Estimated by a model fitted to DFT

compound & method & remark & result \\
\hline
I41md TaP(101) on P4bm Ba2TiSi2O8(110) & surrogate r2SCAN+rVV10 & this method failed a lab check: work of separation & interface separation energy 1.59 J/m2 \\
CaSO$_{4}$(010) on a NaMgAs(001) substrate & surrogate r2SCAN+rVV10 & - & interface separation energy 0.32 J/m2 \\
Mo$_{5}$Si$_{3}$(110) on a LiTl(110) substrate & surrogate r2SCAN+rVV10 & - & interface separation energy 2.14 J/m2 \\
P63/mmc ScAl3C3(0001) on P42/mnm MgF2(110) & surrogate r2SCAN+rVV10 & - & interface separation energy 1.08 J/m2 \\
HgPo(100) on a Pd$_{16}$S$_{7}$(110) substrate & surrogate r2SCAN+rVV10 & - & interface separation energy 1.87 J/m2 \\
Li(110) on an IrO$_{2}$(110) substrate & surrogate r2SCAN+rVV10 & - & interface separation energy 3.6 J/m2 \\
HfRu(110) on an YSb(100) substrate & surrogate r2SCAN+rVV10 & - & interface separation energy 2.23 J/m2 \\
LaOF(001) on a TiPtGe(110) substrate & surrogate r2SCAN+rVV10 & - & interface separation energy 1.56 J/m2 \\
FeNi$_{3}$(111) on an YCu$_{5}$(11-21) substrate & surrogate r2SCAN+rVV10 & - & interface separation energy 3.57 J/m2 \\
Cd(10-11) on a Co$_{2}$Al$_{9}$(101) substrate & surrogate r2SCAN+rVV10 & - & interface separation energy 2.04 J/m2 \\
Fm-3m Au(111) on I-4 Ni3P(110) & surrogate r2SCAN+rVV10 & - & interface separation energy 2.16 J/m2 \\
CuZn(110)/Ta$_{2}$O$_{5}$(110) (B-type pentoxide type) interface & surrogate r2SCAN+rVV10 & this method failed a lab check: a work of adhesion's change between two substrates & work of interfacial separation per unit area 0.93 J/m2 \\
Fm-3m Mg2Sn(110) on F-43m ZnTe(110) & surrogate r2SCAN+rVV10 & - & interface separation energy 0.5 J/m2 \\
PtGe$_{2}$(010) on a NbP(001) substrate & surrogate r2SCAN+rVV10 & - & interface separation energy 3.13 J/m2 \\
P4/mmm TiAlN2(001) [rock salt (100)] on Cmcm ZrSi2(001) & surrogate r2SCAN+rVV10 & - & interface separation energy 2.28 J/m2 \\
Ni(110) on a Mo(110) substrate & surrogate r2SCAN+rVV10 & - & interface separation energy 5.08 J/m2 \\